## a-Hf0.52La0.34Si0.09Ba0.05O1.78
ML-r²SCAN results
remark: a learned potential made the glass
DC dielectric constant: 19.1